All results below come from a machine-learned surrogate that estimates what the named method would give; none is a calculation or measurement. Some random noise has been added.

The entry for a layer of Cr(110) on a substrate of SrF2(111) (fluorite structure) with 6.1 atoms of F per square nanometre sandwiched between them (remark: this method failed a lab check: a work of adhesion's change between two substrates) records the estimated r2SCAN+rVV10 separation energy per unit area (after relaxation, impurity kept on the side that minimizes the energy) as 0.6 J/m².
Within estimated r2SCAN, the interfacial work of separation for Pt(111) on Ga2O3(100) (β-gallia structure) with B at a dose of 7.6e14 cm^-2 between them (remark: not checked against measurements) comes to 0.75 J/m2.
Estimated r2SCAN interfacial work of separation for the Fe(110)/CaO(001) (rock salt structure) interface with Cr at an areal density of 8.8 nm^-2 (remark: not checked against measurements): 2.2 J/m².
In estimated r2SCAN+rVV10, the work of separation associated with Cd(0001) on B-ended aluminium diboride-type AlB2(0001) with S at 0.29 monolayer coverage trapped beneath the film (remark: this method has passed no lab check, and failed one on pairs that react) is 0.9 J/m2.
